Predictions of a model fitted to DFT (not first-principles results).

Crystal  Symmetry  Functional  Result
YIn2Sn2  Cmcm  ML-r²SCAN  Drude plasma energy ħΩ_p 5.39 eV
Ca7Al2Cu6Hg3Pb3  P4/m  ML-r²SCAN  Drude plasma energy ħΩ_p 3.49 eV
CaY16Mg11Zn3  R-3m  ML-r²SCAN  Drude plasma energy ħΩ_p 2.01 eV
Y5In5Ge4Pt7  P1  ML-r²SCAN  Drude plasma energy ħΩ_p 2.82 eV
Sc9Al4Si6B4  P2/m  ML-r²SCAN  Drude plasma energy ħΩ_p 2.69 eV
Ti2Mn2GaNi3  R-3m  ML-r²SCAN  Drude plasma energy ħΩ_p 2.82 eV
Ni2Rh2Zn  C2/m  ML-r²SCAN  Drude plasma energy ħΩ_p 3.88 eV
Ta6Be3CoAg3Sn3  P4/mbm  ML-r²SCAN  Drude plasma energy ħΩ_p 2.39 eV
Ba2PdPt3Sb4  P-4m2  ML-r²SCAN  Drude plasma energy ħΩ_p 4.00 eV
Hf2ZrPd3  P4/mmm  ML-r²SCAN  Drude plasma energy ħΩ_p 5.40 eV
Ti3Pd5  P4/mmm  ML-r²SCAN  Drude plasma energy ħΩ_p 3.48 eV
NbSiRh11  Cmm2  ML-r2SCAN, from the Fermi surface  mean plasma frequency 4.06 eV
Zr4InGe7  I-4m2  ML-r²SCAN  Drude plasma energy ħΩ_p 2.65 eV
Ti4NS2  Cmmm  ML-r²SCAN  Drude plasma energy ħΩ_p 3.30 eV
Lu2Cr2Ge2C  C2/m  ML-r²SCAN  Drude plasma energy ħΩ_p 1.97 eV
La2CoNi  R3m  ML-r2SCAN+rVV10  Drude plasma energy ħΩ_p 2.65 eV